Machine-learning estimates, not calculations

ML-HSE run on alpha-quartz SiO2 [P3221], C on O's site next to Nb on Si's site finished: E_b (isolated defects minus complex) for C_O[-2] + Nb_Si[0] -> (C_O-Nb_Si)[-2] = 1.39 eV
ML-HSE run on baddeleyite-type HfO2, Al–Cd defect pair (Al_Hf–Cd_Hf) finished: E_b (isolated defects minus complex) for Al_Hf[0] + Cd_Hf[0] -> (Al_Hf-Cd_Hf)[0] = 1.25 eV
ML-HSE run on ZnO, Al–C defect pair (Al_Zn–C_i) finished: E_b (isolated defects minus complex) for Al_Zn[+1] + C_i[0] -> (Al_Zn-C_i)[+1] = 0.07 eV
estimated HSE run on 4H-SiC, Cl–Pt defect pair (Cl_Si–Pt_C) finished: E_b (isolated defects minus complex) for Cl_Si[-1] + Pt_C[-1] -> (Cl_Si-Pt_C)[-2] = 2.54 eV
ML-estimated HSE run on diamond-cubic Ge [Fd-3m], B on Ge's site next to Pt on Ge's site finished: E_b (isolated defects minus complex) for B_Ge[-1] + Pt_Ge[-1] -> (B_Ge-Pt_Ge)[-2] = -0.31 eV
ML-estimated HSE run on GaAs, Mo–S defect pair (Mo_Ga–S_As) finished: E_b (isolated defects minus complex) for Mo_Ga[0] + S_As[+1] -> (Mo_Ga-S_As)[+1] = 0.34 eV
estimated HSE run on c-BN, Sr–Cr defect pair (Sr_B–Cr_i) finished: E_b (isolated defects minus complex) for neutral pair from neutral constituents = 4.54 eV
surrogate HSE run on HfZrO4 [Pc], Ba on Zr's site next to Lu on Hf's site, an ordered alloy finished: E_b (isolated defects minus complex) for Ba_Zr[+1] + Lu_Hf[0] -> (Ba_Zr-Lu_Hf)[+1] = 0.44 eV
ML-HSE run on diamond cubic Si [Fd-3m], interstitial Co next to interstitial H finished: E_b (isolated defects minus complex) for Co_i[+1] + H_i[-1] -> (Co_i-H_i)[0] = 1.27 eV
ML-HSE run on α-Al2O3 [#167], Fe–H defect pair (Fe_Al–H_i) finished: E_b (isolated defects minus complex) for Fe_Al[-1] + H_i[-1] -> (Fe_Al-H_i)[-2] = 0.37 eV
ML-HSE run on GaN, Sr–Li defect pair (Sr_Ga–Li_i) finished: E_b (isolated defects minus complex) for Sr_Ga[-1] + Li_i[+1] -> (Sr_Ga-Li_i)[0] = 0.66 eV
surrogate HSE run on InP, Ga–O defect pair (Ga_P–O_P) finished: E_b (isolated defects minus complex) for neutral pair from neutral constituents = 1.02 eV